Rough figures, taken from calculations and perturbed at random

baddeleyite-type HfO2, complex of a W atom occupying a Hf site and an extra, interstitial H atom
functional: approximate HSE06
binding energy associated with W_Hf(0) + H_i(+1) → W_Hf–H_i(+1): 0 eV